Surrogate-model predictions

Formula; Method; Remark; Interfacial work of separation [J/m²]
cubic Sc3InN(100) on tetragonal Cu2CdSiTe4(001); ML-predicted r2SCAN+rVV10; this method failed a lab check: work of separation; 2.41
cubic TiRe(100) on cubic zirconia(111); ML-predicted r2SCAN+rVV10; this method failed a lab check: work of separation; 2.19
orthorhombic Fe3Al2Si4(001) on cubic barium selenide (100); ML-predicted r2SCAN+rVV10; this method failed a lab check: work of separation; 0.99
cubic FeNi3(100) on cubic sodium iodide (100); ML-predicted r2SCAN+rVV10; this method failed a lab check: work of separation; 0.66
Fm-3m Ag(111) on I4/mmm WSi2(001); ML-predicted r2SCAN+rVV10; -; 2.18
Fm-3m Al(111) on Pm-3m SrTiO3(110); ML-predicted r2SCAN+rVV10; this method failed a lab check: work of separation; 1.13
cubic lanthanum(100) on cubic HfW2(110); ML-predicted r2SCAN+rVV10; -; 3.33
tetragonal dicobalt boride (110) on cubic rubidium hexachloroplumbate (111); ML-predicted r2SCAN+rVV10; this method failed a lab check: work of separation; 2.16